crystal & theory & remark & electron barrier [eV] \\
\hline
CuSe$_2$ on GaN (10-10) & ML-r²SCAN with HSE06 band edges & this method failed a lab check & 1.33 \\
Hf$_2$Ni on AlN (0001) & ML-r²SCAN with HSE06 band edges & this method failed a lab check & 2.83 \\
NbIr on Si (100), with H segregation & ML-r²SCAN with HSE06 band edges & this method failed a lab check & 0.49 \\
Lu$_5$Si$_3$ on Si (100), with Au segregation & ML-r²SCAN with HSE06 band edges & this method failed a lab check & 0.19 \\
HfSi2 on AlGaN2(10-10) & ML-r²SCAN with HSE06 band edges & this method failed a lab check & 1.39 \\
Fe$_3$Ga on AlN (000-1) & ML-r²SCAN with HSE06 band edges & this method failed a lab check & 2.77 \\
CaSi on AlGaN$_2$ (10-10) & ML-r²SCAN with HSE06 band edges & this method failed a lab check & 1.55 \\
TiIr$_3$ on H-terminated diamond (110) & ML-r²SCAN with HSE06 band edges & this method failed a lab check & 4.91 \\